Calculated results with some random noise added

[approximate HSE06] ferroelectric orthorhombic hafnia, pair made of an yttrium substitutional on hafnium and a silicon substitutional on hafnium: (−/0) level's depth below the conduction band minimum = 4.94 eV
[approximate HSE06] alpha-aluminum oxide, pair made of copper in an interstitial position and a zinc substitutional on aluminum (remark: the host may rearrange around Zn_Al–Cu_i(-2); Zn_Al–Cu_i can rearrange into a lower defect): (2−/0) level's depth below the conduction band minimum = 0.4 eV
[approximate HSE06] cubic carbon (space group Fd-3m), NV center: (2−/−) level's depth below the conduction band minimum = 0.3 eV
[approximate HSE06] α-quartz silica, sodium in an interstitial position (remark: the host may rearrange around Na_i(-1)): (−/+) level's depth below the conduction band minimum = 0.53 eV
[approximate HSE06] monoclinic zirconium dioxide, pair made of a scandium substitutional on zirconium and a germanium substitutional on zirconium (remark: the host may rearrange around Ge_Zr–Sc_Zr(+1)): (0/+) level's depth below the conduction band minimum = 4.92 eV
[approximate HSE06] magnesium oxide, pair made of a fluorine substitutional on oxygen and a boron substitutional on magnesium (remark: B_Mg–F_O can rearrange into a lower defect): (+/2+) level's depth below the conduction band minimum = 2.02 eV
[approximate HSE06] aluminum nitride, pair made of a titanium substitutional on aluminum and a sulfur substitutional on nitrogen: (+/2+) level's depth below the conduction band minimum = 3.41 eV